A fitted model's guesses (not first-principles results).

Task: estimate the ML-r²SCAN+rVV10 result for Sb and Pb on each other's sites in Sb2PbS4 (R-3m) (charge: 0).
Answer: energy to exchange two nearby atoms 0.14 eV

Q: What does ML-r²SCAN with HSE06 band edges give for a Ho_Sc center in triclinic Sc2S3 (P-1) (at the allowed chemical potentials that minimize its formation energy) (remark: further charges may be stable)?
A: The formation energy with Fermi level in mid gap is 0.16 eV.

Task: estimate the ML-r²SCAN+rVV10 result for amorphous Bi83Ni17 oxide (remark: a learned potential made the glass).
Answer: Young's modulus 43.1 GPa

Task: estimate the ML-r2SCAN result for trigonal Mn2Rh9Pd (P-31m).
Answer: bulk modulus 229 GPa